Estimates from a network trained on simulations for known or invented materials (not simulated directly).

1. Ba₃CaIn₂Ga₆Ge₄S₂₄ in Cm: ML-r2SCANh electronic permittivity 4.95